Machine-learning estimates, not calculations

Compound, Space group, System, Theory, Remark, Result
CuAu-I ordered InGaAs2, P-4m2, "Na on Ga's site next to Si on As's site, an ordered alloy", ML-estimated HSE06, shallow levels aren't counted, transition level above valence band (0/-1) 0.23 eV
Si, Fd-3m, "zirconium migration by the interstitial mechanism, diamond-cubic, charge +1", ML-predicted HSE06, -, activation energy for migration 2.42 eV
monoclinic HfO2, -, Ag_Hf-Na_i pair, ML-estimated HSE06, -, defect-pair binding energy for Ag_Hf(-3) + Na_i(+1) → Ag_Hf–Na_i(-2) 1.59 eV
hexagonal BN, -, I substituting for N beside a Ca atom occupying a B site, ML-HSE06, -, binding energy for E_F pinned at the valence band's top 1.22 eV
α-GaN, -, Mn on Ga's site next to interstitial C, ML-estimated HSE06, shallow levels aren't counted, thermodynamic 0/-1 level above the valence band 2.55 eV
3C-SiC, -, "interstitial Ti atom, q = +2", ML-predicted r2SCAN, -, rate-limiting migration barrier 2.63 eV
HfZrO4, Pc, "Ti on Zr's site next to W on Zr's site, an ordered alloy", ML-predicted HSE06, -, pair binding energy (Ti_Zr(0) + W_Zr(+2) → Ti_Zr–W_Zr(+2)) 0.26 eV
wurtzite ZnO, -, substitutional Ca on the Zn site with the N-on-O substitution as its nearest neighbour, ML-HSE06, -, "binding energy, neutral complex from neutral partners 0.08 eV"
hexagonal La2O3, -, substitutional Se on the O site paired with a single F atom replacing O at nearest-neighbour distance, ML-estimated HSE06, -, binding energy with pair and constituents neutral 0.3 eV
zinc-blende ZnS, -, Cl substituting for S and a single Y atom replacing Zn side by side, estimated HSE06, -, binding energy (positive if they attract) (Cl_S(+1) + Y_Zn(+1) → Cl_S–Y_Zn(+2)) -0.3 eV
cubic Y2O3, -, lanthanum substituting for yttrium beside substitutional fluorine on the oxygen sublattice, estimated HSE06, -, binding energy (positive if they attract) (Fermi level at the conduction band's bottom) 0.1 eV
"hafnon, HfSiO4", -, interstitial Nb [+1], ML-HSE06, -, migration enthalpy 0.75 eV